monoclinic SnY4SbSe2 (P2/m, monoclinic) by ML-r2SCAN+rVV10 => bare plasma frequency ωpl 3.5 eV
hexagonal FeCu3N3 (P6_3cm, hexagonal) by ML-r2SCAN => bare plasma frequency ωpl 1.9 eV
monoclinic AlMg11Sr (C2/m, monoclinic) by ML-r2SCAN => bare plasma frequency ωpl 4.5 eV
monoclinic Pt5Ni5W2 (C2/m, monoclinic) by ML-r2SCAN => bare plasma frequency ωpl 2.8 eV
orthorhombic Pt8Sn2ZnLa2 (Pnnn, orthorhombic) by ML-r2SCAN => bare plasma frequency ωpl 2.9 eV
monoclinic Zr11P4S24 (C2/m, monoclinic) by ML-r2SCAN+rVV10 => bare plasma frequency ωpl 1.3 eV
triclinic Ag2Pt2Pd5 (P-1, triclinic) by ML-r2SCAN => bare plasma frequency ωpl 4.1 eV
Y2RhZn (Pmmm) by ML-r2SCAN => bare plasma frequency ωpl 4.6 eV
monoclinic Nb6CP2 (C2/m, monoclinic) by ML-r2SCAN => bare plasma frequency ωpl 3.7 eV
tetragonal BiMg2Y (P4/mmm, tetragonal) by ML-r2SCAN+rVV10 => bare plasma frequency ωpl 5.0 eV
monoclinic ScY5S3O5 (C2/m, monoclinic) by ML-r2SCAN+rVV10 => bare plasma frequency ωpl 2.4 eV
Y2ZrCu6 (P6/mmm) by ML-r2SCAN => bare plasma frequency ωpl 4.6 eV
Y3Co2As (P4/mmm) by ML-r2SCAN => bare plasma frequency ωpl 2.6 eV
tetragonal Al3AgZr12 (P4/mmm, tetragonal) by ML-r2SCAN => bare plasma frequency ωpl 3.0 eV
tetragonal ZnSc5Ge2 (I4/mcm, tetragonal) by ML-r2SCAN => bare plasma frequency ωpl 1.7 eV
cubic Zn2Sr4Ba5SeN3 (P-43m, cubic) by ML-r2SCAN+rVV10 => bare plasma frequency ωpl 1.6 eV
Y4TlS2 (Cmcm) by ML-r2SCAN => bare plasma frequency ωpl 2.3 eV
ZrNi4B4 (P42/nmc) by ML-r2SCAN => bare plasma frequency ωpl 4.0 eV
trigonal Co2Ga7Ta3Zr8Si2 (P3m1, trigonal) by ML-r2SCAN => bare plasma frequency ωpl 1.7 eV
Hf2VFeCo2Ir2 (Cmce) by ML-r2SCAN => bare plasma frequency ωpl 2.8 eV
Sc13In4Ag9Pt (P-62m) by ML-r2SCAN => bare plasma frequency ωpl 2.5 eV
hexagonal GaSrSi (P-6m2, hexagonal) by ML-r2SCAN => bare plasma frequency ωpl 4.2 eV
Zr3Co2IrGa3 (P-62m) by ML-r2SCAN => bare plasma frequency ωpl 2.6 eV
tetragonal Au3CuCa2As4 (P-4m2, tetragonal) by ML-r2SCAN => bare plasma frequency ωpl 4.1 eV